Output of a DFT surrogate for possibly hypothetical materials (not first-principles results).

Task: estimate the ML-r²SCAN result for Ag1 Ga1 Mo2 O8 (P-3m1).
Answer: K/μ 2.7

Task: estimate the ML-r²SCAN result for Eu2Cu(UO4)2(OH)4 (P-3m1).
Answer: K/μ 2.6

Task: estimate the ML-r²SCAN result for Al1 Co1 Ir1 Mn1 (I-4m2).
Answer: K/μ 1.9

Q: What does ML-r²SCAN+rVV10 give for Ba9Sc2S12 (C2/m)?
A: The K/μ is 1.9.

Task: estimate the ML-r²SCAN result for Au4 Cd2 Y1 (I4/mmm).
Answer: K/μ 4.0

Task: estimate the ML-r²SCAN+rVV10 result for C8H17ClN2 (P21).
Answer: K/μ 2.5

Q: What does ML-r²SCAN give for B2 C3 Er2 (Pnnm)?
A: The K/μ is 1.5.

Task: estimate the ML-r²SCAN result for MgAg2Zn (I-4m2).
Answer: K/μ 3.2

Q: What does ML-r²SCAN give for Au4 Ge4 La3 (Immm)?
A: The K/μ is 2.2.

Q: What does ML-r²SCAN give for F1 O12 S2 Sc3 Se2 (P63)?
A: The K/μ is 1.6.

Q: What does ML-r²SCAN give for Al10 Fe1 Mn2 (I-43m)?
A: The K/μ is 1.4.

Q: What does ML-r²SCAN give for Ba2Pd6SnNi (R-3m)?
A: The K/μ is 3.3.

Task: estimate the ML-r²SCAN result for Au2 Ca1 Cd14 Pd13 Zn21 (C2/m).
Answer: K/μ 3.4

Task: estimate the ML-r²SCAN result for Mg1 Pt4 Si12 (Im-3).
Answer: K/μ 7.8

Q: What does ML-r²SCAN give for Sr2FeAuGa (P4/nmm)?
A: The K/μ is 2.3.

Task: estimate the ML-r²SCAN result for Ca1 Cu1 Ge5 Pt1 (Imm2).
Answer: K/μ 3.5